Estimates, from a fitted model

# ML-estimated fundamental band gap [eV]; ML-estimated characteristic Debye temperature [kelvin]; ML-estimated linear expansion coefficient [10⁻⁶/K]; ML-estimated formation enthalpy [eV/atom]; ML-estimated volume modulus [GPa]
Cd5Au3O9F: 2.12 257 12.1 -0.9 113
CaMgHgN2: 1.71 345 12.2 -0.58 88
Rb3AsO4: 4.89 229 27.7 -2.0 33.9
Na4MgSn0.3Ge1.7Te6: 1.46 171 24.7 -0.74 22.7
Be2Ga2S2Se3: 2.95 298 9.9 -1.0 52
K2Ca0.4Cd1.6O3: 2.79 301 16.6 -1.6 60
MgIr2O4: 2.20 372 4.8 -1.4 193
ZnAl1.4Ga0.6O4: 5.80 677 7.1 -2.8 203